Surrogate-model predictions

4H SiC (10-10)/FeAs2 (010) | estimated r²SCAN+rVV10 | work of separation W_sep: 2.42 J/m²
Gd2BiO2 (001)/MnIr (101) | estimated r²SCAN+rVV10 | work of separation W_sep: 2.93 J/m²
P63/mmc Mo2GaC(0001) on Fm-3m Ir(111) | estimated r²SCAN+rVV10 | work of separation W_sep: 6.04 J/m²
AgBr (100)/Cu2CdSnS4 (001) | estimated r²SCAN+rVV10 | work of separation W_sep: 0.5 J/m²